Rough figures, taken from calculations and perturbed at random.

Here the migration barrier along [0 1 0] for the Sr–vacancy pair moving on the Zr sublattice in monoclinic zirconia (P2$_1$/c, net charge -6) (remark: The guest and the vacancy have formal charges of one sign, so they may repel, and be kept together only by the definition) is given by approximate HSE06 hybrid DFT as about 2.90 eV.
We consider the In–vacancy pair moving on the Ga sublattice in β-gallium oxide (C2/m, triply negative) (remark: The r2SCAN search in the smaller supercell gave a path whose top lies 0.4 eV above this path's highest saddle in that same cell), for which the approximate r2SCAN meta-GGA migration barrier along [0 1 0] is 1.79 eV.
Here the E$_m$ in the (0 0 1) plane for Co diffusing interstitially in tetragonal tin monoxide (P4/nmm, singly positive, unpaired electrons: 2) is given by approximate r2SCAN meta-GGA as about 0.68 eV.
In this work, the migration barrier for 3D percolation for Co diffusing interstitially in zinc blende boron arsenide (F$\bar{4}$3m, singly positive, unpaired electrons: 2) at the approximate HSE06 hybrid DFT level is 1.88 eV.
With approximate HSE06 hybrid DFT, the migration barrier along [0 0 1] for Ar migration by the interstitial mechanism in ZrSiO4 (I41/amd, zircon-type, charge 0) (remark: In r2SCAN a form with the displaced host atom further from the guest, or the host further rearranged, lies up to 0.2 eV below the lowest compact form) is about 0.40 eV.
Checked the approximate r2SCAN meta-GGA migration barrier along [0 1 0] for the F–vacancy pair moving on the O sublattice in β-gallium oxide (C2/m, singly positive) and got about 3.1 eV.
The migration barrier for 3D percolation that approximate HSE06 hybrid DFT assigns to Ar migration by the interstitial mechanism in Si (Fd-3m, diamond-cubic, charge 0) is 1.5 eV.
For Be diffusing interstitially in tetragonal tin monoxide (P4/nmm, doubly positive), the E$_m$ in the (0 0 1) plane expected from approximate HSE06 hybrid DFT is 0.7 eV.
For Cr migration by the interstitial mechanism in MoS2 (P63/mmc, bulk 2H, charge +1, unpaired electrons: 5), the approximate HSE06 hybrid DFT E$_m$ in the (0 0 1) plane is about 0.64 eV.
Note that the approximate r2SCAN meta-GGA migration barrier for 3D percolation for the C–vacancy pair moving on the O sublattice in magnesium oxide (doubly negative) is about 5.03 eV.
The approximate r2SCAN meta-GGA prediction for the migration barrier for 3D percolation of the Sn–vacancy pair moving on the B sublattice in zinc blende boron nitride (F$\bar{4}$3m, doubly negative) is about 4.31 eV.
Note that the approximate r2SCAN meta-GGA E$_m$ in the (0 0 1) plane for Si migration by the interstitial mechanism in MoS2 (P63/mmc, bulk 2H, charge +2) is about 1.5 eV.
Going by approximate r2SCAN meta-GGA, the migration barrier along [0 0 1] for Mo diffusing interstitially in orthorhombic disilicon dinitride oxide (Cmc2$_1$, doubly positive, unpaired electrons: 4) should be about 0.5 eV.
What does approximate r2SCAN meta-GGA give for the E$_m$ in the (0 0 1) plane of the O–vacancy pair moving on the Si sublattice in 4H-silicon carbide (P6$_3$mc, net charge 0, unpaired electrons: 2) (remark: In r2SCAN the search met a form with two or more host atoms on other elements' sites, 5.6 eV under the path's top; The r2SCAN search in 96 sites also met a path whose top is at only about 6.6 eV; If the spin changes on the way, to 0 unpaired electrons, the barrier in r2SCAN could be as low as 5.44 eV; If the spin changes on the way, to 0 unpaired electrons, the barrier in HSE06 could be as low as 5.82 eV, or lower if opposite spins part; In r2SCAN, in the smaller cell, this record's own spin lies at only 6.23 eV at the highest saddle of the path with 0 unpaired electrons)? 7.50 eV.
